# Learned estimates of DFT results for possibly hypothetical materials (not first-principles results)

monoclinic silver copper manganese oxide Ag2CuMnO4 (P2/m, monoclinic)
functional: ML-r2SCAN+U
transverse sound velocity: 2.31 km/s

hexagonal zirconium tantalum boride ZrTa2B6 (P6/mmm, hexagonal)
functional: ML-r2SCAN
transverse sound velocity: 4.71 km/s

monoclinic RbK2GdCr2O8 (C2, monoclinic)
functional: ML-r2SCAN+U
transverse sound velocity: 2.63 km/s

orthorhombic Al3Po3I (Pnma, orthorhombic)
functional: ML-r2SCAN+rVV10
transverse sound velocity: 1.47 km/s

triclinic KBiSbS2N2 (P1, triclinic)
functional: ML-r2SCAN+rVV10
transverse sound velocity: 1.62 km/s

monoclinic NbCoMoO2F9 (C2, monoclinic)
functional: ML-r2SCAN+U
transverse sound velocity: 2.32 km/s

trigonal lanthanum telluride La2Te3 (P-31c, trigonal)
functional: ML-r2SCAN+rVV10
transverse sound velocity: 1.56 km/s

tetragonal strontium aluminum oxide Sr2Al2O5 (P4/mmm, tetragonal)
functional: ML-r2SCAN
transverse sound velocity: 4.06 km/s

tetragonal IrPt2Al2 intermetallic (I4/mmm, tetragonal)
functional: ML-r2SCAN
transverse sound velocity: 2.55 km/s

monoclinic zirconium niobium carbide ZrNb5C4 (C2/m, monoclinic)
functional: ML-r2SCAN
transverse sound velocity: 3.96 km/s

trigonal iron iridium carbide Fe6Ir2C (P-3m1, trigonal)
functional: ML-r2SCAN
transverse sound velocity: 2.55 km/s

CaDyGa2 (Amm2)
functional: ML-r2SCAN
transverse sound velocity: 2.60 km/s

orthorhombic Pd5O4Au (Imm2, orthorhombic)
functional: ML-r2SCAN
transverse sound velocity: 1.80 km/s

monoclinic rubidium aluminum sulfide RbAl3S5 (P2_1/c, monoclinic)
functional: ML-r2SCAN+rVV10
transverse sound velocity: 2.39 km/s

tetragonal Tb4Co3Ga16 intermetallic (P4/mmm, tetragonal)
functional: ML-r2SCAN
transverse sound velocity: 2.89 km/s

triclinic C13H15NO4Zn (P-1, triclinic)
functional: ML-r2SCAN+rVV10
transverse sound velocity: 2.02 km/s

tetragonal RhCrSn intermetallic (P4/nmm, tetragonal)
functional: ML-r2SCAN
transverse sound velocity: 2.45 km/s

monoclinic KBa3LaIn4Bi5 (Pc, monoclinic)
functional: ML-r2SCAN+rVV10
transverse sound velocity: 1.43 km/s

tetragonal aluminum iridium oxide AlIrO4 (I4_1md, tetragonal)
functional: ML-r2SCAN
transverse sound velocity: 3.98 km/s

cubic Sr3Ir6Ga2 intermetallic (Im-3m, cubic)
functional: ML-r2SCAN
transverse sound velocity: 2.13 km/s

triclinic LaMnO2(O2) (P-1, triclinic)
functional: ML-r2SCAN+U
transverse sound velocity: 2.78 km/s

orthorhombic Ti3ScFe4 intermetallic (Cmmm, orthorhombic)
functional: ML-r2SCAN
transverse sound velocity: 3.75 km/s

orthorhombic Y3MgAgAu2Al2 (Amm2, orthorhombic)
functional: ML-r2SCAN
transverse sound velocity: 2.19 km/s

orthorhombic MgHfZn6 intermetallic (Amm2, orthorhombic)
functional: ML-r2SCAN
transverse sound velocity: 2.36 km/s

Zn2GeAl9 (P4/mmm)
functional: ML-r2SCAN
transverse sound velocity: 2.94 km/s

orthorhombic MgZrNi intermetallic (Cmcm, orthorhombic)
functional: ML-r2SCAN
transverse sound velocity: 2.68 km/s

monoclinic Ga2AlPTe3 (Cm, monoclinic)
functional: ML-r2SCAN+rVV10
transverse sound velocity: 2.33 km/s

tetragonal strontium lithium copper arsenide Sr2LiCu3As4 (P-4m2, tetragonal)
functional: ML-r2SCAN
transverse sound velocity: 2.51 km/s

tetragonal neodymium iridium germanide NdIrGe (I4_1md, tetragonal)
functional: ML-r2SCAN
transverse sound velocity: 1.71 km/s

orthorhombic AsNi2O4 (Pbcm, orthorhombic)
functional: ML-r2SCAN+U
transverse sound velocity: 3.27 km/s

trigonal Zr4Zn5Pd3Pt7 intermetallic (P3m1, trigonal)
functional: ML-r2SCAN
transverse sound velocity: 1.90 km/s

orthorhombic TiNb6Mo5 intermetallic (Cmmm, orthorhombic)
functional: ML-r2SCAN
transverse sound velocity: 2.56 km/s